Estimates, from a fitted model

For each compound: ML-estimated band gap [eV]; ML-estimated maximum zone-centre phonon frequency [cm⁻¹]; ML-estimated thermal conductivity [W m⁻¹ K⁻¹]; ML-estimated formation enthalpy [eV/atom]; ML-estimated melting point [K]
CrF6: 3.1 854 1.6 -2.0 259
TaLiS2O7: 4.3 1150 2.3 -2.0 969
Na2.97K0.03YbSe3: 2.0 214 1.5 -1.6 1266
Sb0.69Bi0.31SeI: 1.5 210 0.64 -0.30 744
NaAsSnSe4: 1.7 278 0.75 -0.52 715
Eu2MgTe4: 0.9 196 1.0 -1.4 1312
LaCuPSe: 0.9 271 1.9 -1.3 1685
Sc2Zn3As12P14Se11: 1.2 470 1.8 -0.36 1008
Ca3.35Ce0.165Pr0.495Bi3: 0.34 211 0.9 -1.0 1598
Ag2CdS2O6 (R-3m): 3.7 1020 0.8 -1.1 823
SrGa2GeS6: 3.2 435 1.0 -1.1 1221
Ge2NiSnTe5: 0.40 238 0.9 -0.22 812
Bi4Ge1.86Si1.14O12 (I-43d): 4.0 943 2.1 -1.8 1380
Ti0.939Li0.0044Na0.0846O1.972: 3.3 894 3.5 -3.2 1775
Cu2.1Zn0.82Mn0.2Ge0.77Si0.2Se4: 1.5 350 2.1 -0.45 1108
Ga4Ti0.29Si2.71O12: 5.3 1094 5.2 -2.7 1687
LaN5Ge3: 3.1 893 7.2 -0.58 1734
LaTlCu4Si2S7: 2.3 548 0.65 -0.9 1267
Li2Ga2As3: 1.4 370 3.7 -0.54 1154
La1.44Bi0.56S3: 1.5 318 0.8 -1.8 1672
RbMnBr2.06Cl0.94 (Pnma): 4.4 250 0.73 -1.7 834
CdIn1.9Ga0.1S4 (Fd-3m): 2.3 345 2.6 -0.80 1376
BaSn0.96Fe0.04O3: 2.9 670 7.6 -2.6 2042
Cs2Bi12Zn3S22: 1.2 334 0.54 -0.51 1074
Sr0.6Ca0.4O: 6.1 393 6.9 -3.2 2561
Eu0.9Ba0.1ZrS3: 1.2 368 1.2 -2.1 1708
CsGaBr4: 4.7 269 0.49 -1.5 618
Al2GaP3: 2.4 452 27 -0.70 1967
Sr0.02Ba0.98B6: 2.4 1130 25 -0.49 2642
Na0.5Ge0.95Si0.05Pb1.75S4: 2.1 471 0.59 -0.60 1011
K3H24RuF6O12: 3.0 2999 1.5 -1.4 528
Cu9.5K0.5Hg2Ga4Se13: 1.1 270 1.0 -0.45 1181